Machine-learning estimates, not calculations

## AgMg(110) on TiAl-ended Ti3AlC(001) (antiperovskite structure)
ML-predicted r2SCAN+rVV10 results
remark: this method has passed no lab check, and failed one on pairs that react
W_sep: 2.09 J/m2

## barium titanate (100) [Amm2]/hafnium oxide (001) [P4₂/nmc] interface
ML-predicted r2SCAN+rVV10 results
W_sep: 1.65 J/m2

## NdHg(111) [Pm3̄m]/hafnium diboride (101̄1) [P6/mmm] interface
ML-predicted r2SCAN+rVV10 results
W_sep: 2.46 J/m2

## Re-ended rhenium diboride (0001) covered by nickel(111)
ML-predicted r2SCAN+rVV10 results
remark: this method has passed no lab check, and failed one on pairs that react
W_sep: 5.16 J/m2

## P6322 Ni3N(0001) on P6222 NbSi2(0001)
ML-predicted r2SCAN+rVV10 results
W_sep: 4.84 J/m2

## LaRh₂(111) [Fd3̄m]/potassium selenide (111) [Fm3̄m] interface
ML-predicted r2SCAN+rVV10 results
remark: this method failed a lab check: work of separation
W_sep: 1.03 J/m2

## terbium arsenide (100) [Fm3̄m]/zirconium tritelluride (001) [P2₁/m] interface
ML-predicted r2SCAN+rVV10 results
W_sep: 0.57 J/m2

## FeNi₃(111) [Pm3̄m]/scandium antimonide (100) [Fm3̄m] interface
ML-predicted r2SCAN+rVV10 results
W_sep: 2.56 J/m2

## TiTc(110) [Pm3̄m]/yttrium nitride (100) [Fm3̄m] interface
ML-predicted r2SCAN+rVV10 results
remark: this method failed a lab check: work of separation
W_sep: 1.96 J/m2

## P63/mmc AgCoO2(0001) on Pmc21 AlGaN2(100) [wurtzite (11-20)]
ML-predicted r2SCAN+rVV10 results
W_sep: 1.83 J/m2

## Nb₃B₂(110) [P4/mbm]/Na₂PtO₂(010) [Immm] interface
ML-predicted r2SCAN+rVV10 results
remark: this method failed a lab check: work of separation
W_sep: 2.11 J/m2

## KPrTe₂(0001) [R3̄m]/SmSI(0001) [R3̄m] interface
ML-predicted r2SCAN+rVV10 results
W_sep: 0.38 J/m2

## Ti₃AlC(111) [Pm3̄m]/gallium selenide (0001) [P6̄m2] interface
ML-predicted r2SCAN+rVV10 results
remark: this method failed a lab check: work of separation
W_sep: 1.24 J/m2

## TaMoN(001) [P4/nmm]/iridium oxide (100) [P4₂/mnm] interface
ML-predicted r2SCAN+rVV10 results
W_sep: 3.14 J/m2

## lanthanum copper oxyselenide (102) [P4/nmm]/potassium hydride (100) [Fm3̄m] interface
ML-predicted r2SCAN+rVV10 results
W_sep: 0.55 J/m2

## Pnnm PtGe2(010) on P63/mmc Tc(10-11)
ML-predicted r2SCAN+rVV10 results
W_sep: 3.57 J/m2

## Mn₂Au(001) [I4/mmm]/gallium selenide (0001) [P6̄m2] interface
ML-predicted r2SCAN+rVV10 results
remark: this method failed a lab check: work of separation
W_sep: 0.93 J/m2

## molybdenum diboride (101̄4) [R3̄m]/Ca₂AsI(0001) [R3̄m] interface
ML-predicted r2SCAN+rVV10 results
remark: this method failed a lab check: work of separation
W_sep: 0.46 J/m2

## R-3 TiNb3O6(10-11) on Fm-3m PrN(100)
ML-predicted r2SCAN+rVV10 results
W_sep: 1.11 J/m2

## MoSi-ended trimolybdenum silicide (001) covered by rhenium(0001)
ML-predicted r2SCAN+rVV10 results
remark: this method has passed no lab check, and failed one on pairs that react
W_sep: 4.91 J/m2

## Co₂AlSi₂(0001) [P3̄m1]/Al₆Ge₅(112̄0) [R3̄c] interface
ML-predicted r2SCAN+rVV10 results
remark: this method failed a lab check: work of separation
W_sep: 2.43 J/m2

## I4/m Ga2Te5(121) on P-6m2 GaSe(0001)
ML-predicted r2SCAN+rVV10 results
W_sep: 0.23 J/m2

## Mo₂GaC(101̄0) [P6₃/mmc]/potassium chloride (100) [Fm3̄m] interface
ML-predicted r2SCAN+rVV10 results
remark: this method failed a lab check: work of separation
W_sep: 0.28 J/m2

## P4/mmm NbRu(101) on Fd-3m LaPt2(111)
ML-predicted r2SCAN+rVV10 results
W_sep: 3.22 J/m2

## tungsten monoboride (001) [I4₁/amd]/TmNiSb(100) [F4̄3m] interface
ML-predicted r2SCAN+rVV10 results
remark: this method failed a lab check: work of separation
W_sep: 2.76 J/m2

## niobium tetratelluride (110) [P4/mcc]/Ca₄Sb₂O(001) [I4/mmm] interface
ML-predicted r2SCAN+rVV10 results
remark: this method failed a lab check: work of separation
W_sep: 0.42 J/m2

## titanium(101̄1) [P6₃/mmc]/lead selenide (100) [Fm3̄m] interface
ML-predicted r2SCAN+rVV10 results
remark: this method failed a lab check: work of separation
W_sep: 2.72 J/m2

## cesium(110) [Im3̄m]/lanthanum aluminate (112̄0) [R3̄c] interface
ML-predicted r2SCAN+rVV10 results
remark: this method failed a lab check: work of separation
W_sep: 0.48 J/m2

## strontium stannate (010) [Pnma]/zinc phosphide (001) [P4₂/nmc] interface
ML-predicted r2SCAN+rVV10 results
W_sep: 1.19 J/m2

## copper(111) [Fm3̄m]/lanthanum oxychloride (001) [P4/nmm] interface
ML-predicted r2SCAN+rVV10 results
remark: this method failed a lab check: work of separation
W_sep: 0.44 J/m2

## Pd₃S(111) [Cmcm]/tantalum arsenide (001) [I4₁md] interface
ML-predicted r2SCAN+rVV10 results
W_sep: 3.99 J/m2

## copper dialuminide (211) [I4/mcm]/lanthanum(0001) [P6₃/mmc] interface
ML-predicted r2SCAN+rVV10 results
W_sep: 2.56 J/m2